crystal; space group; theory; predicted lowest direct bandgap including spin-orbit interaction [eV]
CsAuP2Se7; C2/c; ML-HSE06; 1.72